Estimates, from a fitted model

Columns: ML-estimated Debye temperature [kelvin]; ML-estimated highest Γ-point phonon frequency [cm⁻¹]; ML-estimated volume per atom V₀ [Å³]; ML-estimated compression modulus [GPa]; ML-estimated Young modulus [gigapascals]
Ce₃Au₄Si₄ 248 330 20 104 129
NaCa₂O 282 317 29 24.9 25.4
TiRe₂ 328 301 15.4 289 268
SmBiTe 195 143 30 63 82
MgRu₂ 345 325 15.3 181 162
Nb₀.₈₁Ti₀.₁₉Se₂ 237 321 21 55 75
RbH3CSeO4 227 3100 13.5 17.8 22.2
Ru6CoBi2 245 257 15.5 195 168
Ir0.58Co0.072Ni0.288Se2 240 271 18.9 91 99
YbNiP 301 312 15.8 128 146
V5Sn2Al 384 383 15.8 136 171
MnSiC5Br3O5 199 1926 21 13.0 17.3
BaP₂Pd₂ 263 320 20 66 99
Tm₄ZnS (F4̄3m, No. 216) 232 270 24 71 96
YC₆ 546 1680 10.1 142 249
Cr₃In₂As₃ 258 271 18.5 68 86
Zr₂InRu 298 216 19.6 131 145
AgAlSb₂Se₆ (R3, No. 146) 170 331 26 30.6 35.1
Cu₂Bi 220 193 17.1 87 88
SrMn₁₃ 379 313 14.4 95 143
La₃Ni₁.₉₇Er₀.₀₃B₂O₂.₉ (I4/mmm, No. 139) 345 791 14.8 129 149
Mn₀.₉₅Fe₀.₀₅ 435 319 12.3 132 188
Se₁₁Al 155 408 28 14.9 22.2
MgSn8Se2S7 225 289 25 36.7 47.8